Properties predicted by machine learning for real and hypothetical materials (not calculations)

crystal & space group & functional & result \\
\hline
PbCa$_{2}$Cl$_{6}$ & P-31m, no. 162 & ML-r2SCAN with spin–orbit coupling & magnitude of the valence-band spin splitting 0.00 meV \\
C$_{16}$H$_{14}$Br$_{2}$N$_{2}$O$_{2}$ & P2$_{1}$/c, no. 14 & ML-r2SCAN+rVV10 and r2SCAN & mean polar LO phonon energy 41.0 meV \\
SrLa2Rh & P63/mmc & ML-r2SCAN & best-axis ρλ 24.7 ×10⁻¹⁶ Ω m² \\
RaTiSiIrS7O & P312 & ML-r2SCAN & phonon free energy at 50 K 47.3 meV atom⁻¹ \\